Rough figures, taken from calculations and perturbed at random

approximate HSE06 run on HfSiO4 [I41/amd], La on Hf's site next to Y on Hf's site finished: binding energy (positive if they attract) (La_Hf(-1) + Y_Hf(-1) → La_Hf–Y_Hf(-2)) = -0.07 eV